Estimated by a model fitted to DFT

- zinc-blende ZnSe, 1NN complex of a single Se vacancy with In occupying one Zn site: surrogate HSE06 (remark: shallow levels aren't counted) thermodynamic +1/-1 level above the valence band 2 eV
- bixbyite Y2O3, arsenic replacing an yttrium atom next to a missing yttrium atom: ML-predicted HSE06 (remark: shallow levels aren't counted) transition level above valence band (-1/-3) 3.51 eV